Estimates for ideal, clean interfaces

R-3m MgAl2Se4(0001) on Fm-3m CaF2(111) by estimated r²SCAN+rVV10 => work of interfacial separation 0.3 J/m^2
tetragonal HfO₂(101) on top of trigonal Mg₃Nb₆O₁₁(0001) by estimated r²SCAN+rVV10 => work of interfacial separation 1.5 J/m^2
Fm-3m HfN(100) on Fm-3m NaI(100) by estimated r²SCAN+rVV10 (remark: this method failed a lab check: work of separation) => work of interfacial separation 0.6 J/m^2
orthorhombic Bi₂O₂S(021) on top of tetragonal BiOI(001) by estimated r²SCAN+rVV10 => work of interfacial separation 0.2 J/m^2
Pt(111) on NbB(111) (CrB structure) by estimated r²SCAN+rVV10 (remark: this method has passed no lab check, and failed one on pairs that react) => work of separation (WoS) 4.9 J/m^2
monoclinic CuAl(112̄) on top of fcc Ag(110) by estimated r²SCAN+rVV10 => work of interfacial separation 2.2 J/m^2
cubic LuS(100) on top of orthorhombic Li₂PdO₂(001) by estimated r²SCAN+rVV10 (remark: this method failed a lab check: work of separation) => work of interfacial separation 2 J/m^2
La(001) on C(111) (diamond structure) by estimated r²SCAN+rVV10 (remark: this method failed its lab check) => work of separation (WoS) 1.7 J/m^2
I-42m Cu2CdSnS4(001) on I41/a SrMoO4(001) by estimated r²SCAN+rVV10 => work of interfacial separation 0.5 J/m^2
P4/mmm CoPt(100) on Pn-3m Ag2O(110) by estimated r²SCAN+rVV10 (remark: this method failed a lab check: work of separation) => work of interfacial separation 3.2 J/m^2
TaN(112̄0) (P6̄m2) on top of tetragonal PrOBr(001) by estimated r²SCAN+rVV10 (remark: this method failed a lab check: work of separation) => work of interfacial separation 0.6 J/m^2
P4/mmm TaRu(101) on P63/mmc Zr2N2S(0001) by estimated r²SCAN+rVV10 (remark: this method failed a lab check: work of separation) => work of interfacial separation 3.2 J/m^2
Pm-3m PdCu3(111) on P63mc CdSe(0001)A by estimated r²SCAN+rVV10 (remark: this method failed a lab check: work of separation) => work of interfacial separation 1.1 J/m^2
P63mc MoN(11-20) on Fm-3m Li2O(111) by estimated r²SCAN+rVV10 (remark: this method failed a lab check: work of separation) => work of interfacial separation 1.5 J/m^2
orthorhombic InS(010) on top of orthorhombic CaCl₂(110) by estimated r²SCAN+rVV10 => work of interfacial separation 0.6 J/m^2
L12 NbIr₃(110) on top of orthorhombic AgCuS(010) by estimated r²SCAN+rVV10 (remark: this method failed a lab check: work of separation) => work of interfacial separation 3.2 J/m^2
CsCl-type HoHg(110) on top of α-Ga(111) by estimated r²SCAN+rVV10 => work of interfacial separation 2.1 J/m^2
hexagonal VP(101̄0) on top of hexagonal AuSn(101̄0) by estimated r²SCAN+rVV10 => work of interfacial separation 1.3 J/m^2
trigonal Ho₂O₂Se(0001) on top of orthorhombic InVO₄(010) by estimated r²SCAN+rVV10 => work of interfacial separation 1 J/m^2
L12 NbRh₃(100) on top of fcc Al(110) by estimated r²SCAN+rVV10 => work of interfacial separation 5.3 J/m^2
cubic SrTl(100) on top of rhombohedral RbSmS₂(112̄0) by estimated r²SCAN+rVV10 (remark: this method failed a lab check: work of separation) => work of interfacial separation 1 J/m^2
P-4m2 InGaAs2(112) [zincblende (110)] on P-43n Ag3PO4(110) by estimated r²SCAN+rVV10 => work of interfacial separation 1.1 J/m^2
Fm-3m Ag(100) on Pm-3m PdCu3(100) by estimated r²SCAN+rVV10 => work of interfacial separation 2.7 J/m^2
cubic Fe₃O₄(110) on top of cubic Xe(110) by estimated r²SCAN+rVV10 (remark: this method failed a lab check: work of separation) => work of interfacial separation 0.4 J/m^2
Ni(001)/MoN-terminated MoN(112̄0) by estimated r²SCAN+rVV10 (remark: this method has passed no lab check, and failed one on pairs that react) => work of separation (WoS) 3.8 J/m^2
RuAl(110)/NbO(110) by estimated r²SCAN+rVV10 (remark: this method has passed no lab check, and failed one on pairs that react) => work of separation (WoS) 3.4 J/m^2
chalcopyrite CuAlTe₂(110) on top of cubic BaSnO₃(100) by estimated r²SCAN+rVV10 => work of interfacial separation 1.4 J/m^2
hexagonal LaZn₅(0001) on top of GaSe(0001) (P6₃/mmc) by estimated r²SCAN+rVV10 (remark: this method failed a lab check: work of separation) => work of interfacial separation 0.5 J/m^2
perovskite YScO₃(001) on top of orthorhombic LaInO₃(100) by estimated r²SCAN+rVV10 => work of interfacial separation 2.7 J/m^2
monoclinic Hf₂Te(001) on top of cubic LaZn(110) by estimated r²SCAN+rVV10 => work of interfacial separation 1.4 J/m^2
TiAl(101)/YAlO₃(001) by estimated r²SCAN+rVV10 (remark: this method failed a lab check: a work of adhesion's change between two substrates) => work of separation (WoS) 1.7 J/m^2
cubic MgPd(110) on top of orthorhombic AlTaO₄(001) by estimated r²SCAN+rVV10 (remark: this method failed a lab check: work of separation) => work of interfacial separation 1.2 J/m^2